Output of a DFT surrogate for real and hypothetical materials.

## ZrTaMg<sub>2</sub>Ni<sub>4</sub>Zn<sub>4</sub> (I-4, #82)
ML-r2SCAN meta-GGA results
largest local moment: 0.267 μB